Surrogate-model predictions

{"formula": "TiS3 (10-1) [P2_1/m]/Ca3GeO (121) [Imma] stack", "xc": "ML-predicted r²SCAN+rVV10", "work of separation W_sep [J/m²]": 1.64}
{"formula": "Nb3Sn (110) [Pm-3n]/ZrSi2 (010) [Cmcm] stack", "xc": "ML-predicted r²SCAN+rVV10", "work of separation W_sep [J/m²]": 4.97}
{"formula": "Co2B (101) [I4/mcm]/Mo5Si3 (110) [I4/mcm] stack", "xc": "ML-predicted r²SCAN+rVV10", "work of separation W_sep [J/m²]": 4.77}
{"formula": "HfSiS (001) [P4/nmm]/V (111) [Im-3m] stack", "xc": "ML-predicted r²SCAN+rVV10", "work of separation W_sep [J/m²]": 2.36}
{"formula": "CuAu (001) [P4/mmm]/ZnF2 (101) [P4_2/mnm] stack", "xc": "ML-predicted r²SCAN+rVV10", "remark": "this method failed a lab check: work of separation", "work of separation W_sep [J/m²]": 1}
{"formula": "SrNbO3 (010) [Pnma]/SmSF (001) [P4/nmm] stack", "xc": "ML-predicted r²SCAN+rVV10", "remark": "this method failed a lab check: work of separation", "work of separation W_sep [J/m²]": 1.86}
{"formula": "Hf2S (10-10) [P6_3/mmc]/V2B3 (010) [Cmcm] stack", "xc": "ML-predicted r²SCAN+rVV10", "work of separation W_sep [J/m²]": 3.31}
{"formula": "Pm-3m LaZn(111) on Fm-3m Co2MnSi(111)", "xc": "ML-predicted r²SCAN+rVV10", "work of separation W_sep [J/m²]": 3.41}